Values estimated by a neural network for materials that may not exist (not first-principles results)

With ML-HSE06 + SOC, we obtain for the Si0.9375Ge0.0625/Si heterojunction, coherently strained to (001)-oriented Si0.625Ge0.375 (remark: this method failed a lab check) a VBO (Si0.9375Ge0.0625 relative to Si) of 0.03 eV. With ML-r2SCAN with HSE06's shift, we obtain for glassy Sn–Ge–Sb–Se (6 at.% Sn, 11 at.% Ge, 33 at.% Sb and 50 at.% Se) (remark: a learned potential made the glass; this method failed a lab check) an estimated optical band gap (Tauc) of 0.85 eV. With ML-r2SCAN+rVV10, we obtain for CuBi3Mo2Au2Se7 (R3m, No. 160) a ΔHf of -0.29 eV per atom. With ML-r2SCAN+rVV10, we obtain for YGa3As4 (P-43m) (remark: without LO-TO splitting) an ω_max(Γ) of 255 cm-1. Calculations on La6Y8In3Ni3Pd (P-1) with ML-DFT (r2SCAN) yield an estimated band-gap energy of 0.00 eV. Calculations on the LaGa0.75Sc0.25O3/Ca0.5Pb0.5TiO3 heterojunction, coherently strained to (001)-oriented Ba0.5Pb0.5ZrO3 with an ML model of a dielectric-dependent hybrid + SOC (remark: this method failed a lab check) yield a VBO (LaGa0.75Sc0.25O3 relative to Ca0.5Pb0.5TiO3) of -0.93 eV. Calculations on crystalline WZrN2 on top of amorphous ZrO2 with ML-DFT (r2SCAN) (remark: a learned potential made the glass; this method failed a lab check) yield an effective work function of 4.16 eV. With ML-HSE06 + SOC, we obtain for the Ge0.9375Sn0.0625/Si0.625Ge0.375 heterojunction, coherently strained to (001)-oriented GaAs (remark: this method failed a lab check) a CBO (Si0.625Ge0.375 relative to Ge0.9375Sn0.0625) of -0.34 eV. Calculations on diffusion of interstitial oxygen in Tl2CrO4 (P4/ncc, No. 130) (ion charge: -2, path: the easiest) with ML-HSE06 on a learned potential's paths yield an Em of 0.71 eV. Calculations on Os (10-10)/ML antimonene with ML-r2SCAN+rVV10 yield a work of separation without relaxation of 3.14 J m⁻². Calculations on crystalline Ti3VC4 on top of amorphous SiO2 with ML-DFT (r2SCAN) (remark: a learned potential made the glass) yield an ideal work of separation with unrelaxed surfaces of 0.64 J m⁻². Calculations on CdInAlS4 (I-4, No. 82) (at 300 K) with ML-DFT (r2SCAN) yield a κL (isotopically pure) of 6.1 W/m·K. With ML-r2SCAN with HSE06 band edges, we obtain for GaN (10-10) covered by HfRh (remark: this method failed a lab check) a φBn of 0.65 eV. Calculations on interstitial Se in BaAu2Se4 (I41/a) with ML-DD-RSH-CAM (remark: further charges may be stable) yield a (0/-) thermodynamic transition level above the valence band edge of 1.46 eV. With ML-DFT (r2SCAN), we obtain for the Sr impurity in HCP Co at T = 600 K a grain-boundary segregation free energy ΔG_seg of -1.86 eV. Calculations on a film of Cr (110) on MgGa2O4 (001) (spinel structure) with ML-r2SCAN+rVV10 with HSE06 band edges yield a φBn of 1.02 eV. Calculations on a neutral indium vacancy in Zr5GeIn3 (P63/mcm, No. 193) (In-rich) with ML-DFT (r2SCAN) yield an energy of formation of 2.84 eV. With ML-DFT (r2SCAN), we obtain for Tb(SO4)F·H2O (P21/c, No. 14) (remark: 4f levels left out) an estimated band-gap energy of 6.68 eV. With ML-r2SCAN, averaged at 300 K, over all directions, we obtain for Sc4InN5 (I4/m) an avg. mh* of 0.60 m_e. Calculations on amorphous SiO2/HfO2 with an oxide layer of 75% Mg and 25% Pr with ML-DFT (r2SCAN) (remark: a learned potential made the glass; this method failed a lab check; the HfO2 is largely crystalline) yield a Vth change of -0.435 V. With ML-DFT (r2SCAN), we obtain for Mg2CrH6 (C2/c, No. 15) a shear modulus G of 32.8 GPa. With ML-r2SCAN+U, we obtain for a (11-22)-oriented YLa3Al6Zr2O18 surface (P321, No. 150) a surface energy γ of 1.37 J m⁻². With ML-r2SCAN+rVV10, we obtain for Na3HgBi (R3m, No. 160) an electron effective mass m* of 0.182 m_e. Calculations on VPt3 on N-terminated diamond(111) with ML-r2SCAN with HSE06 band edges (remark: this method failed a lab check) yield a φBn of 1.46 eV.